Estimated by a model fitted to DFT

ML-r2SCAN+rVV10 run on cubic PbS(110) on top of cubic Rb2SnCl6(110) finished: work of interfacial separation = 0.24 J m⁻²
ML-r2SCAN+rVV10 run on Co(0001) on ReB2(10−10) (rhenium diboride structure) (remark: this method has passed no lab check, and failed one on pairs that react) finished: work of separation (WoS) = 4.6 J m⁻²
ML-r2SCAN+rVV10 run on P63/mmc NbSe2(0001) on Pnnm FeSe2(001) (remark: this method failed a lab check: work of separation) finished: work of interfacial separation = 0.62 J m⁻²
ML-r2SCAN+rVV10 run on Pm-3m ScRh3(110) on R-3 La4Ti3O12(01-12) (remark: this method failed a lab check: work of separation) finished: work of interfacial separation = 1.56 J m⁻²